Estimated by a model fitted to DFT

estimated HSE06 run on α-Ge, nearest-neighbour configuration of an interstitial Na atom and the Ag-on-Ge substitution (remark: shallow levels aren't counted) finished: distance of the 0/-1 level below the conduction band = 0.44 eV
ML-HSE06 run on zircon, ZrSiO4, Hf_Si substitutional defect immediately neighbouring the Si monovacancy finished: fixed-charge binding energy (q = +1) = 1.24 eV
surrogate HSE06 run on rock-salt MgO, nearest-neighbor pair of an extra, interstitial carbon atom and substitutional beryllium on the magnesium sublattice finished: binding energy associated with Be_Mg(0) + C_i(+2) → Be_Mg–C_i(+2) = 2.58 eV
surrogate r2SCAN run on BN (F-43m), Co migration by the interstitial mechanism, zinc-blende, charge +1 finished: migration barrier = 1.42 eV
ML-estimated r2SCAN run on Al2O3, Co_int in the +3 charge state, θ-phase finished: energy barrier for diffusion (excluding formation) = 0.9 eV
ML-estimated HSE06 run on zinc-blende GaAs, extra, interstitial lithium atom beside a cadmium atom occupying a gallium site finished: neutral complex dissociation energy = 1.77 eV
ML-predicted HSE06 run on Si-I, Ni atom at an interstitial site beside a C interstitial finished: binding energy (positive if they attract) (C_i(-1) + Ni_i(0) → C_i–Ni_i(-1)) = 0.92 eV
surrogate HSE06 run on alpha-quartz SiO2 (P3221), substitutional Sn on the Si sublattice beside substitutional Sn on the Si sublattice finished: charge-conserving binding energy for Sn_Si(-1) + Sn_Si(-1) → Sn_Si–Sn_Si(-2) = -0.32 eV
ML-predicted r2SCAN run on CdTe (F-43m), +1 state of mobile interstitial Mn, zinc-blende finished: migration energy = 0.48 eV
estimated HSE06 run on zinc-blende SiGe, gallium at a silicon site next to magnesium in place of one germanium atom, an ordered alloy finished: complex binding energy for total charge 0 = 0.64 eV
estimated HSE06 run on HfO2 (Pca21), nearest-neighbor pair of tin substituting for hafnium and a C_O substitution finished: binding energy in the neutral charge state = 0.95 eV
estimated HSE06 run on sphalerite (ZnS), 1NN complex of one Al atom in place of a host Zn atom with interstitial N (remark: shallow levels aren't counted) finished: position of the +2/+1 level above the VBM = 0.18 eV
surrogate HSE06 run on quartz-type GeO2, La_Ge-Te_O complex finished: charge-conserving binding energy for La_Ge(-1) + Te_O(0) → La_Ge–Te_O(-1) = 0.7 eV
ML-HSE06 run on HfZrO4 (Pc), interstitial Li paired with the Y-on-Zr substitution at nearest-neighbour distance, an ordered alloy finished: E_B (neutral) = 4.91 eV
surrogate r2SCAN run on C, Au_i(0), diamond-cubic finished: diffusion barrier = 4.65 eV
ML-HSE06 run on C-type Sc2O3, single Sc vacancy next to Ta on the Sc sublattice (remark: shallow levels aren't counted) finished: transition level above valence band (-1/-2) = 5.27 eV
ML-predicted HSE06 run on InGaZnO4 (P2/m), Ge occupying one Zn site next to the K-on-In substitution, an ordered alloy (remark: shallow levels aren't counted) finished: E(+2/+1) − E_VBM = 0.33 eV
ML-HSE06 run on cubic Y2O3 (Ia-3), C_O-V_Y pair finished: binding energy (positive if they attract) (C_O(+2) + v_Y(-3) → C_O–v_Y(-1)) = 3.78 eV
surrogate HSE06 run on wurtzite BeO (P63mc), Cr_i interstitial beside interstitial Cr (remark: shallow levels aren't counted) finished: +2/+1 ionization level above the VBM = 4.76 eV
ML-estimated HSE06 run on wurtzite GaN, P on Ga's site next to interstitial Cr (remark: shallow levels aren't counted) finished: transition level above valence band (+3/+2) = 1.42 eV
ML-estimated HSE06 run on monoclinic ZrO2, In at a site normally held by Zr directly beside Mg at a site normally held by Zr finished: binding energy (positive if they attract) (In_Zr(0) + Mg_Zr(+1) → In_Zr–Mg_Zr(+1)) = 0.79 eV
ML-HSE06 run on β-Ga2O3, Cu_Ga-Hf_Ga pair (remark: shallow levels aren't counted) finished: ε(+2/+1) referenced to the valence band edge = 0.24 eV
estimated HSE06 run on 4H-SiC (P63mc), nickel atom at an interstitial site beside a carbon interstitial finished: reaction energy gain for C_i(-2) + Ni_i(0) → C_i–Ni_i(-2) = 1.64 eV
ML-HSE06 run on bixbyite In2O3, nearest-neighbor pair of Sr replacing an In atom and substitutional Al on the In sublattice (remark: shallow levels aren't counted) finished: 0/-1 ionization level above the VBM = 1.01 eV
ML-predicted HSE06 run on wurtzite ZnO, first-neighbour pair formed by Ta on the Zn sublattice and an extra Cr atom between lattice sites finished: binding energy (attraction positive) for Ta_Zn(+1) + Cr_i(+1) → Ta_Zn–Cr_i(+2) = 0.32 eV
surrogate HSE06 run on cubic ZnTe, P at a site normally held by Te adjacent to substitutional N on the Te site finished: binding energy with the Fermi level at mid-gap = -0.23 eV
surrogate HSE06 run on zinc-blende InP, nearest-neighbor pair of Ca in place of one In atom and a Ca atom occupying an In site (remark: shallow levels aren't counted) finished: transition level above valence band (-1/-2) = 0.31 eV
surrogate HSE06 run on anatase TiO2 (I41/amd), Hf atom occupying a Ti site paired with substitutional Ta on the Ti sublattice finished: binding energy for E_F pinned at the conduction band's bottom = -0.05 eV
ML-predicted HSE06 run on cuprite Cu2O, Na_Cu-Re_Cu pair (remark: shallow levels aren't counted) finished: +2/+1 thermodynamic level below the CBM = 1.14 eV
ML-HSE06 run on wurtzite AlN, Be on Al's site next to Cl on N's site finished: binding energy, neutral complex from neutral partners = 5.47 eV
surrogate HSE06 run on CuAu-type InGaAs2, substitutional W on the In sublattice beside a Si_In substitution, an ordered alloy finished: binding energy with pair and constituents neutral = -0.23 eV
ML-predicted r2SCAN run on AlAs (F-43m), mobile interstitial Zr with charge +2, zinc-blende finished: kinetic barrier to long-range diffusion = 1.83 eV